| compound | theory | dens. [g/cc] |
|---|---|---|
| melt-quenched amorphous Te60Ge34Sb6 | an ML model of a learned potential | 5.55 |